| formula | symmetry | system | method | remark | result |
|---|---|---|---|---|---|
| Cu3YO3 | R-3c, No. 167 | - | ML-r²SCAN+U | - | predicted bandgap 1.88 eV |
| melt-quenched amorphous Sb15Ge6Te79 | - | - | ML-HSE06 hybrid DFT | a learned potential made the glass | predicted band gap E_g excluding band-tail states 1.11 eV |
| Ta2O5 | Pmmn | interstitial O | ML-HSE06 hybrid DFT | further charges may be stable | charge-state transition level (+/0) referenced to the VBM 1.27 eV |
| Mg3Zr4Po2N6 | P21/c, No. 14 | - | ML-r²SCAN+rVV10 | - | electron band mass 0.67 m_e |
| SbBO3 | P21/c, No. 14 | - | ML-r²SCAN+rVV10 | - | hole effective mass m_p* 1.86 m_e |
| ScHSe | P-6m2, No. 187 | - | ML-r2SCAN meta-GGA | - | predicted bandgap 1.09 eV |
| La4PtIn12 | Im-3m, No. 229 | - | ML-r2SCAN meta-GGA | - | ρ(300 K) 30.6 μΩ cm |
| Ga0.75Al0.25As/Zn0.875Mg0.125S0.1875Se0.8125 heterostructure, strained to GaAs (001) | - | - | ML-HSE06 with spin–orbit coupling | this method failed a lab check | ΔE_v (first layer relative to the second layer) 1.00 eV |